According to ML-r²SCAN, cubic La₂₇Ga₅Fe₁₂Pt (No. 204) has a bulk modulus B of 40 GPa.
According to ML-r²SCAN, cubic manganese copper nitride (No. 221) has a bulk modulus B of 136 GPa.